Machine-learning estimates, not calculations

Co(i) diffusion in 4H-silicon carbide (q=+1) was studied in estimated r2SCAN meta-GGA, where its migration barrier equals 2.23 eV.

The Ti(Hf)–Be(i) complex in orthorhombic HfO2 (hafnium dioxide) (Pca2_1, no. 29) was studied in ML-HSE06 hybrid DFT (remark: shallow levels aren't counted), where its (−2/−1) defect level above the top of the valence band equals 5.16 eV.

Within ML-r2SCAN meta-GGA, migration of the Si(O)–V(O) pair in corundum aluminium oxide (q=+2) is found to have a migration barrier of 2.7 eV.

The Na(Ga)–Se(N) complex in wurtzite gallium(III) nitride was studied in ML-estimated HSE06 hybrid DFT, where its complex binding energy (E_F at the VBM, isolated defects minus complex) equals 0.78 eV.